Provenance: each value below was estimated by a machine-learned model emulating the named method, and none was calculated or measured. Some random noise has been added.

For the sulfur-niobium pair (Sᵢ–Nbᵢ) in diamond-cubic Ge, we find the ML-predicted HSE06 binding energy (positive if they attract) (between neutral defects) to be 1.08 eV.
Method: ML-predicted HSE06; property: binding energy of the complex for neutral defects (> 0 is attractive); structure: a Si vacancy paired with Y replacing Ge in zincblende SiGe (F-43m, an ordered alloy); value: about 3.1 eV.
Within the ML-predicted HSE06 approximation, the pairing energy (positive if bound) for neutral pair from neutral constituents for the chromium-hafnium pair (Cr<sub>Ge</sub>–Hf<sub>i</sub>) in zinc-blende SiGe (F-43m, ordered alloy phase) takes the value 2.44 eV.
Density functional theory with ML-predicted HSE06 puts the pair binding energy for neutral pair from neutral constituents (positive means attraction) for S on Si's site next to interstitial Zn in zinc-blende SiGe (F-43m, an ordered alloy) at 1.46 eV.
We consider Al at an interstitial site attached to the CV complex in diamond cubic Si (Fd-3m), for which the ML-predicted HSE06 trap binding energy (last interstitial only, all species neutral, positive if trapped) is about 6.7 eV.
For a dopant-vacancy complex of composition P2V in Ge, the overall cluster binding energy (all species neutral, positive when more stable than the fully separated parts) at the ML-predicted HSE06 level of theory is about 2.6 eV.
In the ML-predicted HSE06 description of the Cr$_\text{i}$–Be$_\text{Ge}$ pair in α-germanium, the binding energy (positive if they attract) (between neutral defects) is about 1.78 eV.
The capture energy (drop in energy on adding one neutral interstitial to the neutral cluster) obtained with ML-predicted HSE06 for the complex formed when Al at an interstitial site joins the dopant-decorated vacancy BiV in diamond-cubic Ge (Fd-3m) is about 4.48 eV.
In this work, the binding energy (positive if they attract) (between neutral defects) for Be on Ge's site next to Sr on Ge's site in diamond-cubic Ge (Fd-3m) at the ML-predicted HSE06 level is 1.3 eV.
In the case of an extra Zr atom between lattice sites held at a vacant site bordered by two Zn in substitutional positions in Ge, the neutral-interstitial binding energy from ML-predicted HSE06 is 2.4 eV.
The ML-predicted HSE06 value of the binding energy of the complex (neutral defects, isolated defects minus complex) for Ru on Si's site next to interstitial Cu in zinc-blende SiGe (F-43m, an ordered alloy) is 1.7 eV.
Property: cumulative binding energy; system: a monovacancy with one C and three Ga substituted in its first shell in Si (silicon) (remark: all defects neutral); ML-predicted HSE06 value: about 4.38 eV.
With the ML-predicted HSE06 functional, the binding energy (positive if they attract) (between neutral defects) for Te on Si's site next to interstitial O in diamond cubic Si (Fd-3m) works out to about 0.65 eV.
